Estimates, from a fitted model

Columns: ML-estimated elastic stiffness constant C44 [GPa]; ML-estimated thermal conductivity [W/(m K)]; ML-estimated average atomic volume [Å^3]; ML-estimated melting temperature T_m [K]
Ta0.032Al0.88Ni3.04P0.048, 125 21.7 11.3 1533
V0.88Mo0.12 [Im-3m], 36.3 28.8 14.0 2083
Na0.04Li0.96ClO3, 13.6 1.60 12.8 514
Sc4MgO7, 92 8.3 11.5 2440
Si0.01Sn0.99S2, 7.7 3.89 23 1025
V0.84Cr0.16, 42.4 34.9 13.5 1918
KW3, 35.4 30.7 21 2025